Crystal	Space group	Case	Method	Remark	Result
C₈H₁₄O₅	P2₁, No. 4	-	ML-r2SCAN meta-GGA	-	electronic permittivity by r2SCAN 2.33
β-AlGaO₃/β-Ga₂O₃ heterostructure on a (001) β-Al₀.₅Ga₁.₅O₃ substrate	-	-	an ML model of a dielectric-dependent hybrid + spin-orbit coupling	this method failed a lab check	hole barrier from the first layer into the second -0.11 eV
Sm6Ti2W7O30	I-4	Sm migration by the interstitial mechanism, charge: 3, path: the easiest	ML-r2SCAN on a learned potential's paths	-	migration barrier 1.96 eV
C₆H₁₈Cl₂S₁₀Te₂V₂	P2₁/c, No. 14	-	ML-r2SCAN+U+rVV10	-	hole mass 11.5 m_e
1L-MoSe₂ contacted by TaSe₂	-	-	ML-r2SCAN+rVV10	-	unrelaxed work of separation 0.32 J/m²
amorphous Se₀.₃₆Sb₀.₃As₀.₂₆S₀.₀₈	-	-	an ML model of a learned potential	-	density 4.86 g/cm³
MnSi₃/a-ZrO₂	-	-	ML-r2SCAN meta-GGA	a learned potential made the glass	unrelaxed work of separation 1.74 J/m²
Tl₄SiO₄	P4₂/n, No. 86	missing Tl atom (v_Tl)	ML-r2SCAN with HSE06 band edges	further charges may be stable	transition level above valence band (0/-1) 0.37 eV
amorphous Ru46In36Ga10Zn8 oxide	-	-	ML-r2SCAN meta-GGA	a learned potential made the glass	static dielectric constant 16.4
I4/mmm Sr4P2O(001) on Fm-3m NaCl(100)	-	-	ML-r2SCAN+rVV10	this method failed a lab check	work of separation 0.48 J/m²
Rb4CeNb2FeO10	P-3m1	-	ML-r2SCAN+U	-	shear modulus 52 GPa
ordered Mg₀.₂₅Zn₀.₇₅Co₂O₄	P4₁22, No. 91	-	ML-HSE06 hybrid DFT	-	estimated band gap 3.33 eV
In7Cr9S24	P-62m	(10-10) surface, from the bulk band edges	ML-HSE06 hybrid DFT	-	ionization potential 6.11 eV
TiPd	P2₁3, No. 198	neutral missing Ti atom (v_Ti), Ti-rich	ML-r2SCAN meta-GGA	-	defect formation energy 2.02 eV
Cu₃Fe₄Zr₃SbO₁₄	R3̄m, No. 166	-	ML-r2SCAN+U and HSE06	-	electronic permittivity 4.90
(100)-oriented Cu₂Rb₃F₇ surface	Cmc2₁, No. 36	-	ML-r2SCAN meta-GGA	-	ionization potential 4.24 eV
(101̄4)-oriented Mn₄KSb₁₂ surface	P6₃/mmc, No. 194	-	ML-r2SCAN meta-GGA	-	surface energy 0.41 J/m²
(101̄2)-oriented ZrGe₂ surface	P3̄m1, No. 164	-	an ML model of the study of adsorption in HSE06+D4 (starting from r2SCAN's structures)	-	adsorption energy of H by HSE06+D4 -0.24 eV
R3̄m PtCoO₂(0001)/Fm3̄m SrO(100) stack	-	-	ML-r2SCAN+rVV10 with HSE06 band edges	this method failed a lab check	electron barrier 1.53 eV
IrAs₃O₉	P1̄, No. 2	-	ML-r2SCAN meta-GGA	-	mean electron mass 0.66 electron masses
Nb3GaN	Pm-3m	-	ML-r2SCAN+rVV10	-	bulk modulus 219 GPa
AuNi₂La	Pmma, No. 51	neutral missing La atom (v_La), La-rich	ML-r2SCAN meta-GGA	-	defect formation energy 3.30 eV
CsK3S2	P-4m2	K migration by the interstitial mechanism, charge: 2, path: the easiest	ML-r2SCAN on a learned potential's paths	-	migration barrier 0.26 eV
amorphous Ti87Mg13 oxynitride with 14% N	-	-	ML-r2SCAN+rVV10	a learned potential made the glass	formation energy -3.02 eV/atom
Cr₄TiAs₃S	C2/m, No. 12	-	ML-r2SCAN+rVV10	-	bulk modulus 86 GPa
Pmc2₁ ScAlN₂(110) [wurtzite (10-10)] with a P6₃/mmc NbSe₂(0001) overlayer	-	-	ML-r2SCAN+rVV10	this method failed a lab check	work of separation 0.77 J/m²
InₓGa₁₋ₓAs (x = 0.4375)/InₓAl₁₋ₓAs (x = 0.625) heterostructure on a (110) InP substrate	-	-	ML-HSE06 + spin-orbit coupling	this method failed a lab check	electron barrier from the first layer into the second 0.39 eV
NbLaSr₂O₆	Fm3̄m, No. 225	-	ML-r2SCAN meta-GGA	-	mean electron mass 0.84 electron masses
amorphous Ta41Si31Mg20Ti8 oxynitride with 23% N	-	-	ML-r2SCAN meta-GGA	a learned potential made the glass	formation energy -2.47 eV/atom
(011̄2)-oriented Sr₂Ba₃Te₆ surface	R3̄c, No. 167	-	ML-r2SCAN meta-GGA	-	ionization potential 4.19 eV
MnSiO₃ clinopyroxene	-	Mn and Si on each other's sites, charge: 0	ML-r2SCAN+U	-	energy to exchange two nearby atoms 2.34 eV
amorphous As6Te94	-	-	ML-r2SCAN+rVV10	a learned potential made the glass	density 5.71 g/cm³